Within ML-r²SCAN+rVV10, GdSb [Fm-3m] is found to have a product of resistivity and mean free path of 81 ×10⁻¹⁶ Ω m².

Within ML-r²SCAN, Pt$_6$Pd$_7$Fe$_5$In$_7$ [I$\bar{4}$, tetragonal] is found to have a product of resistivity and mean free path of 17.9 ×10⁻¹⁶ Ω m².

RuAg$_2$Cu$_3$CoGa [P4/mmm, tetragonal] was studied in ML-r²SCAN, where its product of resistivity and mean free path equals 15.7 ×10⁻¹⁶ Ω m².

Within ML-r²SCAN, Hf3Pd [Pm-3n] is found to have a product of resistivity and mean free path of 12.2 ×10⁻¹⁶ Ω m².

Ti4InTe8Pt6Se3 [R-3m] was studied in ML-r²SCAN+rVV10, where its product of resistivity and mean free path equals 53.4 ×10⁻¹⁶ Ω m².

Within ML-r²SCAN, GaAgSr$_4$ [P4/mmm, tetragonal] is found to have a product of resistivity and mean free path of 24.4 ×10⁻¹⁶ Ω m².

Within ML-r²SCAN, Ga$_7$Ni$_5$Sc [Imm2, orthorhombic] is found to have a product of resistivity and mean free path of 20.7 ×10⁻¹⁶ Ω m².

Within ML-r²SCAN, Mg₂CuAu [P2₁/m, monoclinic] is found to have a product of resistivity and mean free path of 10.8 ×10⁻¹⁶ Ω m².